Rough figures, taken from calculations and perturbed at random

wurtzite ZnO, substitutional Ag on the Zn sublattice paired with substitutional Si on the Zn sublattice / approximate HSE06 / transition level above valence band (+2/+1): 0.38 eV
rutile SnO2, Ni on interstitial sites in charge state +2, unpaired electrons: 2 / approximate r2SCAN (remark: By the program's test, r2SCAN's top is a crossing of two electronic states, and not a smooth saddle) / migration energy (along [0 0 1]): 1.16 eV